Estimated by a model fitted to DFT

estimated HSE06 predicts that a complex of a hafnium dopant on a gallium site and a sodium dopant on a gallium site in gallium(III) nitride (GaN) has a binding energy E$_b$ (isolated defects minus complex) for Hf$_\text{Ga}^{+}$ + Na$_\text{Ga}^{-}$ -> (Hf$_\text{Ga}$–Na$_\text{Ga}$)$^{0}$ of 0.72 eV.
ML-HSE06 gives a complex of a phosphorus dopant on an aluminum site and an yttrium dopant on an aluminum site in alpha-aluminium oxide [R$\bar{3}$c] a binding energy E$_b$ (isolated defects minus complex) for neutral defects of 0.47 eV.
ML-estimated HSE06 predicts that a complex of a barium dopant on a zirconium site and a lanthanum dopant on a zirconium site in monoclinic zirconium oxide (remark: shallow levels aren't counted) has a charge-state transition level (0/-) referenced to the VBM of 0.89 eV.
ML-HSE06 gives a complex of a silicon dopant on a molybdenum site and a chlorine interstitial defect in 2H-molybdenum(IV) sulfide [P6$_3$/mmc] a binding energy E$_b$ (isolated defects minus complex) for Fermi level in the middle of the gap of 1.76 eV.
estimated HSE06 predicts that a complex of a calcium dopant on a silicon site and a hydrogen interstitial defect in 4H-silicon carbide has a binding energy E$_b$ (isolated defects minus complex) for Fermi level at the conduction band minimum of -0.13 eV.
surrogate HSE06 predicts that migration of the cadmium interstitial in zinc-blende boron arsenide (doubly positive) has a migration barrier of 1.41 eV.
ML-estimated r²SCAN predicts that migration of the helium interstitial in metallic rhodium (Rh) has a migration barrier of 0.29 eV.
surrogate HSE06 predicts that a complex of a phosphorus dopant on a silicon site and a zirconium dopant on a silicon site in orthorhombic disilicon dinitride oxide (Si$_2$N$_2$O) [Cmc2$_1$] has a binding energy E$_b$ (isolated defects minus complex) for Fermi level at the conduction band minimum of -0.47 eV.